a-Ti₀.₆₉Nb₀.₃₁O₂.₁₆ / ML-r²SCAN+rVV10 (remark: a learned potential made the glass) / gravimetric density: 4.2 g/cm^3
a-B₀.₅₅Al₀.₂₆Mg₀.₁₉O₁.₄₁ / ML-r²SCAN+rVV10 (remark: a learned potential made the glass) / gravimetric density: 2.4 g/cm^3
W₀.₆₄B₀.₂Hf₀.₁₆ amorphous alloy / ML-DFT (r2SCAN) (remark: a learned potential made the glass) / gravimetric density: 16.2 g/cm^3
amorphous In52Sn40Ga8 oxide / ML-r²SCAN+rVV10 (remark: a learned potential made the glass) / gravimetric density: 6.7 g/cm^3
a-Al₀.₆₆Si₀.₁₈La₀.₁₆O₁.₅₉ / ML-r²SCAN+rVV10 (remark: a learned potential made the glass) / gravimetric density: 3.7 g/cm^3
amorphous Si51B35Mg14 oxide / ML-r²SCAN+rVV10 (remark: a learned potential made the glass) / gravimetric density: 2.2 g/cm^3
a-Ta₀.₅₆Se₀.₁₆Te₀.₁₅La₀.₁₃ / ML-r²SCAN+rVV10 (remark: a learned potential made the glass) / gravimetric density: 10.8 g/cm^3
a-Hf₀.₃₉Si₀.₂₅Y₀.₂₂Sr₀.₁₄O₁.₇₅ / ML-r²SCAN+rVV10 (remark: a learned potential made the glass) / gravimetric density: 6.1 g/cm^3
a-Ge₀.₆₆Hf₀.₁₆Te₀.₁₁Bi₀.₀₇O₁.₉₆ / ML-r²SCAN+rVV10 (remark: a learned potential made the glass) / gravimetric density: 5.2 g/cm^3
amorphous tellurium silicon zirconium oxynitride (Si/(Te+Si+Zr) = 0.26, Zr/(Te+Si+Zr) = 0.26, N/(N+O) = 0.47) / ML-r²SCAN+rVV10 (remark: a learned potential made the glass) / gravimetric density: 4.9 g/cm^3
amorphous Al47Si31Ca22 oxide / ML-r²SCAN+rVV10 (remark: a learned potential made the glass) / gravimetric density: 2.8 g/cm^3
W₀.₄₈Ni₀.₂₄P₀.₁₅Mg₀.₁₃ amorphous alloy / ML-DFT (r2SCAN) (remark: a learned potential made the glass) / gravimetric density: 12.6 g/cm^3